These calculated values have been blurred a little, so none is exact

According to approximate DFT (r2SCAN), migration of the silicon interstitial in rutile germanium dioxide (charge state +2) (remark: At the lowest form or the saddle a carrier is only weakly bound, and spreads over much of the supercell) has a migration barrier (along [0 0 1]) of 1.68 eV.
At the approximate hybrid DFT (HSE06) level, a defect pair of interstitial sodium and a tin-on-silicon substitution (Na(i)–Sn(Si)) in low quartz (silica) shows a transition level above valence band (+1/0) of 5.1 eV.
According to approximate hybrid DFT (HSE06), a defect pair of interstitial fluorine and a tin-on-gallium substitution (F(i)–Sn(Ga)) in InGaZnO4 (IGZO) (P2/m) (alloy in an ordered configuration) (remark: F_i can rearrange into a lower defect) has a binding energy (positive if they attract) (Fermi level at the valence band's top) of 0.62 eV.
According to approximate hybrid DFT (HSE06), N on O's site next to Nb on Hf's site in monoclinic HfO2 (P21/c) has a binding energy (positive if they attract) (N_O(-1) + Nb_Hf(+1) → N_O–Nb_Hf(0)) of 0.16 eV.
At the approximate hybrid DFT (HSE06) level, a defect pair of interstitial lithium and a manganese-on-gallium substitution (Li(i)–Mn(Ga)) in alpha-gallium nitride shows a transition level above valence band (+1/0) of 0.77 eV.
According to approximate hybrid DFT (HSE06), a defect pair of a magnesium-on-aluminum substitution and a lanthanum-on-aluminum substitution (MgAl–LaAl) in alpha-alumina has a binding energy (positive if they attract) (La_Al(+2) + Mg_Al(0) → La_Al–Mg_Al(+2)) of 0.75 eV.
At the approximate hybrid DFT (HSE06) level, a defect pair of a titanium-on-molybdenum substitution and an oxygen-on-sulfur substitution (TiMo–OS) in 2H-molybdenum disulfide (P6_3/mmc) shows a binding energy (positive if they attract) (O_S(0) + Ti_Mo(-2) → O_S–Ti_Mo(-2)) of 1.03 eV.
At the approximate hybrid DFT (HSE06) level, C on O's site next to Mo on In's site in bixbyite In2O3 (Ia-3) (remark: the host may rearrange around C_O–Mo_In(+8); C_O–Mo_In(+8) may not be converged; C_O–Mo_In(+6) has rearranged away from the named sites; C_O–Mo_In(+6) may not be converged; the host may rearrange around C_O–Mo_In(+6); a level of C_O–Mo_In may be missing) shows a transition level above valence band (+8/+6) of 0.18 eV.
According to approximate hybrid DFT (HSE06), a defect pair of a sulfur-on-carbon substitution and a boron-on-silicon substitution (SC–BSi) in 4H-silicon carbide has a binding energy (positive if they attract) (Fermi level at the valence band's top) of 2.07 eV.
According to approximate hybrid DFT (HSE06), Ga on Sn's site next to Ga on Sn's site in rutile SnO2 (P42/mnm) has a transition level below conduction band (0/-1) of 2.28 eV.
At the approximate hybrid DFT (HSE06) level, Si on Ge's site next to Sn on Ge's site in diamond-cubic Ge (Fd-3m) shows a binding energy (positive if they attract) (Si_Ge(0) + Sn_Ge(0) → Si_Ge–Sn_Ge(0)) of -0.39 eV.
According to approximate hybrid DFT (HSE06), a defect pair of a vacant aluminum site and a silicon-on-aluminum substitution (VAl–SiAl) in rhombohedral perovskite lanthanum aluminate (remark: the host may rearrange around Si_Al–v_Al(+1)) has a binding energy (positive if they attract) (Si_Al(+1) + v_Al(0) → Si_Al–v_Al(+1)) of 0.3 eV.